Rough figures, taken from calculations and perturbed at random

GaN in P63mc, Sb migration by the interstitial mechanism, wurtzite, charge -1
functional: approximate r2SCAN
remark: In r2SCAN a form with the displaced host atom further from the guest, or the host further rearranged, lies up to 0.3 eV below the lowest compact form
migration enthalpy (within the (0 0 1) plane): 2.15 eV

4H-SiC, nearest-neighbour configuration of substitutional Ga on the Si site and one F atom in place of a host C atom
functional: approximate HSE06
complex binding energy for total charge +2: 2.35 eV

diamond cubic Si in Fd-3m, Al on Si's site next to B on Si's site
functional: approximate HSE06
remark: Al_Si–B_Si(0) may not be converged
neutral complex dissociation energy: 0.35 eV

α-Al2O3, substitutional Ca on the Al site directly beside La on the Al sublattice
functional: approximate HSE06
remark: the host may rearrange around Ca_Al–La_Al(+1)
transition level above valence band (+2/+1): 0.31 eV

alpha-quartz SiO2 in P3221, C_Si-K_i complex
functional: approximate HSE06
complex binding energy for total charge 0: 2.24 eV

Hf0.5Zr0.5O2 in hafnia's polar orthorhombic form, with Hf and Zr in alternate (001) planes, silicon atom occupying a hafnium site paired with a vacancy on the hafnium site
functional: approximate HSE06
remark: Si_Hf–v_Hf(+1) can rearrange into a lower defect; the host may rearrange around Si_Hf–v_Hf(+1); a lower state of Si_Hf–v_Hf(+1) may be missing; the host may rearrange around Si_Hf–v_Hf(0)
energy of the +1/0 transition above the valence band top: 0.56 eV

polar orthorhombic HfO2, Mg on Hf's site next to Y on Hf's site
functional: approximate HSE06
depth of the 0/-1 level below the CBM: 4.95 eV